| Compound | Method | Interfacial energy σ [J/m^2] |
|---|---|---|
| PdCoO2 on aluminum phosphide (110) | ML-DFT-r2SCAN | -3.22 |
| nickel diarsenide on boron phosphide (001) | ML-DFT-r2SCAN | 1.16 |
| Sc3Si5 on 4H-SiC(000-1) | ML-DFT-r2SCAN | 1.30 |
| tantalum trialuminide on germanium(111) | ML-DFT-r2SCAN | 1.23 |
| Zr3Si2 on AlGaAs2(001) | ML-DFT-r2SCAN | 0.28 |
| MgLa on BeTe(110) | ML-DFT-r2SCAN | -1.62 |
| Hf5Sn3 on germanium(111) | ML-DFT-r2SCAN | 0.17 |
| nickel arsenide on In2AsP(110) | ML-DFT-r2SCAN | 0.79 |
| NiZn on cadmium telluride (001) | ML-DFT-r2SCAN | 0.87 |
| Pt3Sn on AlAs(001) | ML-DFT-r2SCAN | -0.12 |
| scandium monoselenide on AlGaN2(000-1) | ML-DFT-r2SCAN | -0.27 |
| TiPt3 on zinc oxide (0001) | ML-DFT-r2SCAN | 0.05 |
| TaNi2Ga on silicon(111), with interfacial Ga | ML-DFT-r2SCAN | 0.28 |
| La3Se4 on α-Ga2O3(11-20) | ML-DFT-r2SCAN | -1.53 |
| Sc3Si5 on zinc oxide (000-1) | ML-DFT-r2SCAN | -4.57 |
| YRh5 on aluminum arsenide (001) | ML-DFT-r2SCAN | -0.67 |
| vanadium on beryllium telluride (110) | ML-DFT-r2SCAN | 0.93 |
| trimolybdenum silicide on F-terminated diamond(100) | ML-DFT-r2SCAN | -1.59 |
| yttrium dodecaboride on cadmium sulfide (000-1) | ML-DFT-r2SCAN | 0.91 |
| zirconium diboride on aluminum antimonide (110) | ML-DFT-r2SCAN | 1.86 |
| antimony on InGaP2(110) | ML-DFT-r2SCAN | 0.54 |
| Zr5Si3 on AlGaAs2(110) | ML-DFT-r2SCAN | 0.48 |
| hafnium carbide on indium phosphide (100) | ML-DFT-r2SCAN | 0.62 |
| TaPd3 on Ga2AsSb(001) | ML-DFT-r2SCAN | 0.36 |
| cobalt aluminide on diamond(100) | ML-DFT-r2SCAN | 4.06 |
| MgCu2 on zinc sulfide (001) | ML-DFT-r2SCAN | -0.10 |
| TiRu on CdS(10-10) | ML-DFT-r2SCAN | 0.51 |
| titanium digermanide on zinc sulfide (110) | ML-DFT-r2SCAN | 0.66 |
| zinc on SiGe(100) | ML-DFT-r2SCAN | 0.78 |
| Nb3Ga2 on ZnSe(001) | ML-DFT-r2SCAN | 0.80 |
| chromium monosilicide on silicon(111) | ML-DFT-r2SCAN | 1.40 |
| TaB2 on SiGe(001) | ML-DFT-r2SCAN | 1.38 |